Approximate values from a learned model for possibly hypothetical materials (not calculations)

NbPd3/BP(001) by ML-r²SCAN with HSE06 band edges (remark: this method failed a lab check) → Schottky barrier Φn 1.27 eV
LiTa27O27 [P4/mmm] by ML-r²SCAN → rigidity modulus 172 GPa